Rough figures, taken from calculations and perturbed at random

approximate HSE06 hybrid DFT predicts that a complex of C replacing O and Sr replacing Hf (C_{O}–Sr_{Hf}) in ferroelectric orthorhombic HfO2 has an Eb for C_{O} (q = -1) + Sr_{Hf} (q = -2) -> (C_{O}-Sr_{Hf}) (q = -3) (energy released on pairing) of -0.72 eV.
approximate r2SCAN meta-GGA gives the La–vacancy pair moving on the Al sublattice in Al2O3 in C2/m, no. 12 (θ-phase, q = -3) (remark: The r2SCAN search in the smaller supercell gave a path whose top lies 0.3 eV above this path's highest saddle in that same cell) a migration barrier Em in the [0 1 0] direction of 3.1 eV.
approximate HSE06 hybrid DFT gives a vacancy of Si next to interstitial F in 4H-SiC in P63mc (remark: v_Si–F_i(+1) can rearrange into a lower defect; v_Si–F_i can rearrange into a lower defect; v_Si can rearrange into a lower defect) an Eb for V_{Si} (q = 0) + F_{i} (q = +1) -> (V_{Si}-F_{i}) (q = +1) (energy released on pairing) of 3.91 eV.